crystal & method & remark & valence band step from the second layer to the first layer [eV] \\
\hline
In0.5Al0.25Ga0.25As/In0.5Al0.375Ga0.125As on InP(001) & ML-HSE06+SOC & this method failed a lab check & 0.06 \\
GaSb/In$_{0.5}$Al$_{0.5}$As$_{0.625}$Sb$_{0.375}$ interface grown on AlAs$_{0.5}$Sb$_{0.5}$(110) & ML-HSE06+SOC & this method failed a lab check & 0.63 \\
In0.25Ga0.75As/InP on GaAs(001) & ML-HSE06+SOC & this method failed a lab check & 0.39 \\
Hg$_x$Zn$_{1-x}$Se (x = 0.5625)/Hg$_x$Mg$_{1-x}$Se (x = 0.1875) interface grown on InP(110) & ML-HSE06+SOC & this method failed a lab check & 0.73 \\
InAs$_{1-x}$P$_x$ (x = 0.25)/In$_x$Al$_{1-x}$As (x = 0.5) interface grown on In$_{0.25}$Al$_{0.75}$As(001) & ML-HSE06+SOC & this method failed a lab check & 0.31 \\
GaAs0.4375Sb0.5625/Al0.6875Ga0.3125As on GaAs(001) & ML-HSE06+SOC & this method failed a lab check & 1.15 \\
Si$_{0.28125}$Ge$_{0.6875}$Sn$_{0.03125}$/Sn interface grown on Si(110) & ML-HSE06+SOC & this method failed a lab check & -0.33 \\
CdS$_{1-x}$Se$_x$ (x = 0.375)/AlSb interface grown on In$_{0.4375}$Ga$_{0.5625}$Sb(001) & ML-HSE06+SOC & this method failed a lab check & -1.19 \\